| formula | symmetry | system | functional | remark | result |
|---|---|---|---|---|---|
| cubic MgO2 | - | Mg vacancy defect, growth conditions most conducive to defect formation | ML-r²SCAN with HSE06 band edges | further charges may be stable | midgap formation energy 0.49 eV |
| TbLu2Se4 | Cm, monoclinic | O substitutional on Se, growth conditions most conducive to defect formation | ML-r²SCAN+rVV10 with HSE06 band edges | further charges may be stable | midgap formation energy 1.17 eV |
| CdAl4As4Se | R3m, rhombohedral | interstitial Cu atom, growth conditions most conducive to defect formation | ML-r²SCAN with HSE06 band edges | further charges may be stable | midgap formation energy 1.31 eV |
| orthorhombic Cu2ZnSiS4 | - | antisite Zn on the Cu sublattice, growth conditions most conducive to defect formation | ML-r²SCAN with HSE06 band edges | further charges may be stable | midgap formation energy 0.99 eV |
| MoN2 | P-6m2, hexagonal | Se substitutional on N | an ML model of the study of a defect (r²SCAN, against HSE06's band edges) | further charges may be stable | formation energy of the defect with the Fermi level at mid-gap, under growth conditions that favour it 5.77 eV |
| As2S3 | P2_1/c, monoclinic | Se substitutional on As, growth conditions most conducive to defect formation | ML-r²SCAN+rVV10 with HSE06 band edges | further charges may be stable | midgap formation energy 1.08 eV |
| MgCN2 | P6_3/mmc, hexagonal | Cu substitutional on Mg, growth conditions most conducive to defect formation | ML-r²SCAN with HSE06 band edges | further charges may be stable | midgap formation energy 3.50 eV |
| ZnSO3 | R-3c, rhombohedral | Zn vacancy defect, growth conditions most conducive to defect formation | ML-r²SCAN with HSE06 band edges | further charges may be stable | midgap formation energy -0.36 eV |
| LiVO3 | R3c | O vacancy, in the growth that favours it most | ML-r²SCAN with HSE06 band edges | further charges may be stable | midgap formation energy -0.33 eV |
| ZnMg3S4 | P-43m, cubic | N substitutional on S, growth conditions most conducive to defect formation | ML-r²SCAN with HSE06 band edges | further charges may be stable | midgap formation energy 2.04 eV |
| GaSb | F-43m | Mn on Ga's site, in the growth that favours it most | ML-r²SCAN+rVV10 with HSE06 band edges | further charges may be stable | midgap formation energy 0.41 eV |
| Zn3MgSe4 | I-42m, tetragonal | antisite Se on the Zn sublattice, growth conditions most conducive to defect formation | ML-r²SCAN with HSE06 band edges | further charges may be stable | midgap formation energy 1.78 eV |